# Properties predicted by machine learning (not first-principles results)

TaZnO3F in P-1, No. 2, Se on the F site (Se_F)
functional: ML-r²SCAN with HSE06 band edges
remark: further charges may be stable
(-/0) acceptor level above the valence band: 2.87 eV

Ga2SbAs in I-42d, No. 122, Mg on the Ga site (Mg_Ga)
functional: ML-r²SCAN+rVV10 with HSE06 band edges
remark: further charges may be stable
(-/0) acceptor level above the valence band: 0.01 eV

Be2Ge2AsP3 in C2, No. 5, C on the As site (C_As)
functional: ML-hybrid DFT (HSE06)
remark: further charges may be stable
(-/0) acceptor level above the valence band: 0.04 eV

Ga5Y3O12 in Ia-3d, No. 230, Cl on the O site (Cl_O)
functional: ML-hybrid DFT (HSE06)
remark: further charges may be stable
(-/0) acceptor level above the valence band: 5.03 eV

SnSc2O5 in P-1, No. 2, Sc on the Sn site (Sc_Sn)
functional: ML-DD-RSH-CAM
remark: further charges may be stable
(-/0) acceptor level above the valence band: 2.07 eV

Pb5BaS6 in C2/m, No. 12, Pb vacancy (V_Pb)
functional: ML-hybrid DFT (HSE06)
remark: further charges may be stable
(-/0) acceptor level above the valence band: 0.02 eV

Ca3HfZr2N6 in C2/m, C on N's site
functional: ML-DD-RSH-CAM
remark: further charges may be stable
(-/0) acceptor level above the valence band: 0.69 eV

antiperovskite Sr3GeO in Pnma, No. 62, B on the Ge site (B_Ge)
functional: ML-hybrid DFT (HSE06)
remark: further charges may be stable
(-/0) acceptor level above the valence band: 0.32 eV

Ba2SbN3 in Cmc21, No. 36, C on the N site (C_N)
functional: ML-DD-RSH-CAM
remark: further charges may be stable
(-/0) acceptor level above the valence band: 1.66 eV

TiHf2S6 in C2/m, No. 12, Nb on the Hf site (Nb_Hf)
functional: ML-r²SCAN+rVV10 with HSE06 band edges
remark: further charges may be stable
(-/0) acceptor level above the valence band: 1.15 eV

TmAgSe2 in P212121, Mg on Tm's site
functional: ML-hybrid DFT (HSE06)
remark: further charges may be stable; 4f levels left out
(-/0) acceptor level above the valence band: 0.02 eV

Sr3B2S6 in C2/c, No. 15, F on the B site (F_B)
functional: ML-DD-RSH-CAM
remark: further charges may be stable
(-/0) acceptor level above the valence band: 2.28 eV